Estimates, from a fitted model

ML-estimated enthalpy of formation [eV atom⁻¹]
Ba0.04Sr0.96Cl2: -2.88
BaMnSnO4: -2.40
FeIO: -1.05
Nd2MgTiO6 (neodymium magnesium titanate): -3.56
Na2Y3O3F5: -3.85
CdGe3: 0.09
DyHoO3: -3.89
KC3: 0.11
Ta3AuO9: -2.55
O7Cl6: -0.09
TiCrSO7: -2.20
ICl5: -0.32
DyFe5.94Mn0.06Sn6: -0.16
ClInTe: -0.80
Zn3Bi4O9: -1.39
Mn2Si: -0.33
Na3AlN2: -0.61
K3Li2Co2As2F19: -2.64
Tm2Si4Mo3: -0.69
PH4ClO4: -1.42
CaGa3: -0.41
Na3F1.6Hg0.4: -1.88
Ni2VGe: -0.33
K0.96Rb0.04ReO4: -1.91